calcium hexafluorophosphate [P1]
functional: ML-r²SCAN+rVV10
rigidity modulus: 7.5 GPa

Ag4AlAu4 [I4/mmm]
functional: ML-r²SCAN
predicted E_gap: 0.00 eV